Surrogate-model predictions

{"compound": "monoclinic ZrO2", "space_group": "P21/c", "system": "one Zn atom in place of a host Zr atom in the first coordination shell of the Cl_O substitutional defect", "method": "ML-estimated HSE06", "remark": "shallow levels aren't counted", "thermodynamic +1/-1 level above the valence band [eV]": 1.16}